These calculated values have been blurred a little, so none is exact.

For W replacing Hf complexed with interstitial O in monoclinic hafnium oxide (P2₁/c, no. 14), the approximate PBE0 pairing energy (positive means attraction) for (W_Hf-Oᵢ)⁺³ formed from W_Hf⁺² + Oᵢ⁺¹ is about -0.51 eV.
For F (interstitial) at the boundary between the Si₀.₇₅Ge₀.₂₅ layer and the underlying Si(001) (1.69×10¹⁴ per cm²) (remark: the alloy is an ordered stand-in), we find the approximate HSE06 E_seg (from bulk Si) to be -0.1 eV.
Next is migration of the vanadium interstitial in zinc-blende ZnTe (charge state 0, unpaired electrons: 3) (remark: The search reached its limit of time before it had tried every likely hop, so a lower path is likelier than usual; In r2SCAN, at the highest saddle, a mostly filled level lies 0.31 eV above the host's conduction edge, so with that method's gap the defect may not hold this charge there; If the spin changes on the way, to 5 unpaired electrons, the barrier in r2SCAN could be as low as 0.73 eV; If the spin changes on the way, to 5 unpaired electrons, the barrier in HSE06 could be as low as 0.82 eV), where approximate r2SCAN puts the migration barrier for 3D percolation at about 1.14 eV.
Turning to F replacing O complexed with Na replacing Mg in periclase (magnesium oxide), the approximate HSE06 pairing energy (positive means attraction) for n-type limit, E_F = E_c amounts to about 1.15 eV.
The value we adopt for the approximate HSE06 E_seg (from bulk Si) of Sn replacing Ge or Si at the interface between Si₀.₅Ge₀.₅ and the Si(110) substrate (1.19×10¹⁴ per cm²) (remark: the alloy is an ordered stand-in) is about 0.1 eV.
[approximate HSE06] The donor level (+1/0) below E_c for Ca replacing Hf complexed with Lu replacing Hf in monoclinic hafnium oxide (remark: the host may rearrange around Ca_Hf–Lu_Hf(+1); the host may rearrange around Ca_Hf–Lu_Hf(0)) is about 5.06 eV.
The approximate HSE06 + SOC result for the ΔE_c (second layer relative to the first layer) of the junction between AlAs₁₋ₓSbₓ (x = 0.5625) and In₀.₁₈₇₅Ga₀.₈₁₂₅As₀.₂₅Sb₀.₇₅ on a (001) InAs substrate is -0.50 eV.
In the approximate HSE06 description of Mg on Al's site next to interstitial H in wurtzite AlN (P63mc), the metastable acceptor level (0/−1) below E_c is about 0.20 eV.
Based on approximate HSE06, the pairing energy (positive means attraction) for (N_S-Nb_W)⁻² formed from N_S⁻¹ + Nb_W⁻¹ for N replacing S complexed with Nb replacing W in tungstenite (tungsten disulfide) (P6₃/mmc, no. 194) is estimated at about -0.59 eV.
For Fm-3m SrS(100) on P63mc CdSe(10-10), the ΔE_c (film relative to the substrate) expected from approximate r2SCAN+rVV10 with HSE06 band edges is 0.92 eV.
Note on t-ZrO₂ (100)/tetragonal AlInAs₂ (100) [zincblende (110)]: ΔE_c (film relative to the substrate) with approximate r2SCAN+rVV10 with HSE06 band edges is about 0.18 eV.
Modelling F replacing O complexed with F replacing O in anatase (titanium dioxide) with approximate HSE06, one finds that the pairing energy (positive means attraction) for neutral pair from neutral constituents is -0.55 eV.
In the case of the Al-doped a-Ti₀.₅₀Si₀.₅₀/Si contact (sample 1, dopant on Si site 5 in the film, coordination 5 Ti + 3 Si), the bulk-to-site segregation energy from approximate HSE06 + SOC is about -0.98 eV.
Checked the approximate r2SCAN (VASP, relaxed, k points: 6) electron injection barrier shift for a-Ti₀.₅₀Si₀.₅₀/Si (contact sample 14, dopant: P_Si, plane 5, site 1, NN: 4 Si) and got -0.5 eV.
With approximate r2SCAN, the E_seg (from bulk Ge) for H (interstitial) at the boundary between the GaAs layer and the underlying Ge(001) (0.78×10¹⁴ per cm²) (remark: another sort of site lies lower) is about -0.18 eV.
The pairing energy (positive means attraction) for neutral pair from neutral constituents that approximate HSE06 assigns to Al on B's site next to a vacancy of B in h-BN (P63/mmc) (remark: Al_B–v_B(0) has rearranged away from the named sites; v_B can rearrange into a lower defect) is about 2.73 eV.
